Properties predicted by machine learning for possibly hypothetical materials (not first-principles results):

ML-r2SCAN run on HfSnMo₄O₁₆ (R3m) finished: optical dielectric constant = 3.6
ML-r2SCAN run on AgBiTeO4 (P21/m) finished: optical dielectric constant = 5.1
ML-HSE06 run on SrMgOTe (P31m) finished: optical dielectric constant = 4.6
ML-r2SCAN run on BaFeMoO₆ (Pnma) finished: high-frequency dielectric constant ε∞ (r2SCAN) = 5.3
ML-HSE06 run on Hf₆Ni₆Bi₈BP (I4̄3d) finished: optical dielectric constant = 25
ML-r2SCAN and r2SCAN+rVV10 run on Cs₆La₃YP₆Se₂₄ (P1̄) finished: optical dielectric constant = 5.1
ML-r2SCAN run on Mg3Zr2O7 (Cmc21) finished: optical dielectric constant = 3.9
ML-r2SCAN and HSE06 run on Mg₂RuPbF₁₂ (C2) finished: optical dielectric constant = 2.4
ML-HSE06 run on Sm₂CuZrO₆ (P2₁/c) finished: optical dielectric constant = 4.4
ML-HSE06 run on Pu₂NF₅ (P1) finished: optical dielectric constant = 3.4
ML-HSE06 run on Co2Si(V2O7)2 (C2/c) finished: optical dielectric constant = 4.0
ML-HSE06, on the structure from r2SCAN+rVV10 run on Mo4Se7O (I4/mcm) finished: electronic contribution to the relative permittivity at the HSE06 level = 12